{"compound": "interface between a-Sc0.6La0.4O1.5 and InP", "method": "ML-r2SCAN with hybrid band edges", "remark": "a learned potential made the glass; this method failed a lab check", "conduction-band offset ΔE_c (Sc0.6La0.4O1.5 relative to InP) [eV]": 2.60}
{"compound": "In0.25Ga0.75As/In0.5Al0.125Ga0.375As0.6875P0.3125 on In0.35Ga0.65As(001)", "method": "ML-HSE06+SOC", "remark": "this method failed a lab check", "E_c(In0.5Al0.125Ga0.375As0.6875P0.3125) - E_c(In0.25Ga0.75As) [eV]": 0.19}